Predictions of a model fitted to DFT for materials that may not exist

With ML-r2SCAN+rVV10, we obtain for Nb2MoSe6 (C2/m, no. 12) a resistivity scaling figure of merit ρλ for the best axis of 33.6 ×10⁻¹⁶ Ω m². With ML-r2SCAN, we obtain for Er3NiPd (R3, no. 146) a resistivity scaling figure of merit ρλ for the best axis of 22.7 ×10⁻¹⁶ Ω m². With ML-r2SCAN+rVV10, we obtain for WAuTe4 (C2/m) a resistivity scaling figure of merit ρλ for the best axis of 20.3 ×10⁻¹⁶ Ω m². With ML-r2SCAN, we obtain for Ca6Mg5Zn37Au27 (Immm, no. 71) a resistivity scaling figure of merit ρλ for the best axis of 12.5 ×10⁻¹⁶ Ω m².